| compound | method | specific mass [g/cm³] |
|---|---|---|
| Si34.2Mg1.1O55N9.7 glass | an ML model of a learned potential | 2.38 |